Output of a DFT surrogate for possibly hypothetical materials

ML-DFT (r2SCAN) predicts that ZrCoO₄ (zirconium cobalt oxide) [P1̄, #2] has a modulus of rigidity (G) of 84 GPa. ML-DFT (r2SCAN) gives YAlF₆ (yttrium aluminum fluoride) [R3̄m, #166] a modulus of rigidity (G) of 47 GPa. ML-DFT (r2SCAN) gives La₆Ge₆Te₂O [R3̄m, #166] a modulus of rigidity (G) of 35 GPa. ML-DFT (r2SCAN) predicts that Mg₁₅ScSb₃Se₁₅S₆ [Pm, #6] has a modulus of rigidity (G) of 18 GPa. ML-r²SCAN+U predicts that Cs₂CuAsSO₅F₅ [C2/c, #15] has a modulus of rigidity (G) of 9 GPa. ML-DFT (r2SCAN) predicts that La10Ta3Cu10B6 [Fm-3m] has a modulus of rigidity (G) of 33 GPa. ML-DFT (r2SCAN) gives Sc₂RhSi (scandium rhodium silicide) [Amm2, #38] a modulus of rigidity (G) of 36 GPa. ML-DFT (r2SCAN) predicts that Np₁₅CoB₁₆ (neptunium cobalt boride) [Cmm2, #35] has a modulus of rigidity (G) of 76 GPa. ML-DFT (r2SCAN) gives Y₂TiSiNiGe₃Ir₅ [Cmmm, #65] a modulus of rigidity (G) of 88 GPa. ML-DFT (r2SCAN) predicts that ZrReO₄ (zirconium rhenium oxide) [P4̄2₁m, #113] has a modulus of rigidity (G) of 95 GPa. ML-DFT (r2SCAN) gives Tl₂UOs₃O₁₂ (thallium uranium osmium oxide) [R3̄m, #166] a modulus of rigidity (G) of 66 GPa. ML-DFT (r2SCAN) gives Ti₂Mn₅Ge₄W₅ [R32, #155] a modulus of rigidity (G) of 113 GPa. ML-r²SCAN+rVV10 gives Mg₃Ga₂Cu₁₁MoO₂₀ [P1̄, #2] a modulus of rigidity (G) of 57 GPa. ML-r²SCAN+rVV10 gives CuHf₃Se₆ (copper hafnium selenide) [P6₃cm, #185] a modulus of rigidity (G) of 31 GPa. ML-DFT (r2SCAN) gives Ca4SnBi4 [R3m] a modulus of rigidity (G) of 15 GPa. ML-r²SCAN+rVV10 predicts that Cr₃At₃SeS₂ [Cm, #8] has a modulus of rigidity (G) of 20 GPa.